Estimates for ideal, clean interfaces

orthorhombic YGe(010)/cubic PbSe(111)
functional: surrogate r2SCAN+rVV10
remark: this method failed a lab check: work of separation
work of separation: 1.41 J/m²

cubic CuBr(110)/orthorhombic Sr2Nb2O7(010)
functional: surrogate r2SCAN+rVV10
work of separation: 0.53 J/m²